AlIn on top of a-HfO₂; ML-DFT-r2SCAN (remark: a learned potential made the glass; this method failed a lab check); effective work function (EWF) 3.6 eV
Imma NiFe2O4(010) [spinel (110)] on Pbam Bi2Al4O9(100); ML-r2SCAN+rVV10 (remark: this method failed a lab check); work of separation (WoS) 1.0 J m-2
orthorhombic intermetallic Ti₄CoNi₃ [Pmma, orthorhombic]; ML-DFT-r2SCAN; Drude plasma energy ħΩ_p 3.2 eV
Si0.21875Ge0.78125/In0.25Al0.3125Ga0.4375As on Ge(001); ML-HSE06+SOC (remark: this method failed a lab check); barrier height for holes going from Si₀.₂₁₈₇₅Ge₀.₇₈₁₂₅ to In₀.₂₅Al₀.₃₁₂₅Ga₀.₄₃₇₅As 0.5 eV
cubic BNiIrAl [F4̄3m, cubic]; ML-DFT-r2SCAN; Drude plasma energy ħΩ_p 5.5 eV
hexagonal sodium niobium boride NaNbB₄(202̄1) surface [P6/mmm, hexagonal]; ML-DFT-PBEsol; electron work function 3.5 eV
Ge₂As₂Te₅(0001) (P3̄m1) on TiO₂(110) (P4₂/mnm); ML-r2SCAN+rVV10 (remark: this method failed a lab check); work of separation (WoS) 0.3 J m-2
ZnBe3Se4 [P-43m], Al on Be's site; ML-r2SCAN with HSE06 band edges (remark: further charges may be stable); (0/-) thermodynamic transition level above the valence band edge 3.3 eV